Estimated by a model fitted to DFT

compound & space group & case & theory & remark & result \\
\hline
cubic scandia & - & Mg–F defect pair (Mg_{Sc}–F_{i}) & surrogate HSE & shallow levels aren't counted & E(1-/2-) - E_VBM 1.68 eV \\
α-aluminum oxide & R-3c & P–Fe defect pair (P_{O}–Fe_{i}) & surrogate HSE & shallow levels aren't counted & E(0/1-) - E_VBM 5.75 eV \\
zinc-blende gallium(III) arsenide & F-43m & Ge–Te defect pair (Ge_{Ga}–Te_{As}) & ML-HSE & shallow levels aren't counted & E(2+/0) - E_VBM 1.16 eV \\
ceria (cerium dioxide) & Fm-3m & Hf–H defect pair (Hf_{Ce}–H_{i}) & ML-estimated HSE & shallow levels aren't counted & E(1+/0) - E_VBM 3.41 eV \\
m-zirconium dioxide & - & Hf–Ni defect pair (Hf_{Zr}–Ni_{i}) & estimated HSE & shallow levels aren't counted & E(3+/2+) - E_VBM 0.85 eV \\
baddeleyite-type hafnia & - & Ti–Co defect pair (Ti_{Hf}–Co_{i}) & ML-estimated HSE & shallow levels aren't counted & E(1-/2-) - E_VBM 5.18 eV \\
cubic Y2O3 & Ia-3 & Ga on O's site next to interstitial Y & estimated HSE & shallow levels aren't counted & E(1+/0) - E_VBM 4.72 eV \\
cubic boron arsenide & - & Li–Nb defect pair (Li_{B}–Nb_{B}) & ML-HSE & shallow levels aren't counted & E(1+/0) - E_VBM 0.25 eV \\
4H-silicon carbide & P63mc & P–Mn defect pair (P_{Si}–Mn_{i}) & ML-predicted HSE & shallow levels aren't counted & E(2+/1+) - E_VBM 1.48 eV \\
HfZrO4 & Pc & Be on Zr's site next to C on O's site, an ordered alloy & estimated HSE & shallow levels aren't counted & E(0/4-) - E_VBM 3.86 eV \\
2H-molybdenum disulphide & P63/mmc & K–W defect pair (K_{Mo}–W_{Mo}) & surrogate HSE & shallow levels aren't counted & E(1+/0) - E_VBM 0.03 eV \\
rutile SnO2 & P42/mnm & Ge on Sn's site next to Li on Sn's site & surrogate HSE & shallow levels aren't counted & E(0/1-) - E_VBM 1.02 eV \\
zinc-blende ZnS & - & Ge–K defect pair (Ge_{Zn}–K_{i}) & ML-estimated HSE & shallow levels aren't counted & E(3+/1+) - E_VBM 1.19 eV \\
hexagonal boron nitride & - & Ge–Ti defect pair (Ge_{B}–Ti_{B}) & estimated HSE & shallow levels aren't counted & E(1-/2-) - E_VBM 5.28 eV \\
sphalerite-type cadmium telluride & - & F–N defect pair (F_{Te}–N_{i}) & estimated HSE & shallow levels aren't counted & E(2+/1+) - E_VBM 0.08 eV \\
hafnon (hafnium orthosilicate) & - & Ag–Be defect pair (Ag_{Si}–Be_{Hf}) & estimated HSE & shallow levels aren't counted & E(1+/0) - E_VBM 0.61 eV \\